Estimates, from a fitted model

For each compound: ML-estimated band gap E_g [eV]; ML-estimated elastic modulus [GPa]; ML-estimated highest phonon frequency [meV]; ML-estimated volume per atom [Å³]
Dy3GaSe7Ni, 1.28 79 33.5 22.9
CuGe0.6Si1.4P3, 1.10 140 63.5 18.16
monoclinic BaRbSiS4 [P21], 4.05 32 72.2 27.6
NiTb2O4, 3.23 190 85.3 12.18
Cu2NiSnS4, 1.22 72 44.2 19.19
HgBiGaS4, 1.95 48 47.3 24.2
ZnSe0.89O0.11, 2.35 78 43.2 21.4
Cu2ZnSnSe1.6O2.4, 1.07 76 66.1 16.06